Machine-learning estimates for possibly hypothetical materials

compound, space group, functional, compression modulus [GPa]
Ni8Mn3As4, P2/m, ML-DFT (PBEsol), 170
As6BeGa2SiZn, P-42c, ML-r2SCAN+rVV10, 74
intermetallic HfZn3Pd18Pt2, R-3c, ML-r2SCAN meta-GGA, 184
Hf2TiNi4Sb4, I-42m, ML-r2SCAN meta-GGA, 123